ML-r2SCAN predicts that CuCrP2Se6 in C2 (remark: without LO-TO splitting) has a highest-frequency Γ mode without LO–TO splitting of 486 1/cm.
ML-r2SCAN+rVV10 gives SrThS3 (strontium thorium sulfide) in P2_13, no. 198 (remark: without LO-TO splitting) a highest-frequency Γ mode without LO–TO splitting of 329 1/cm.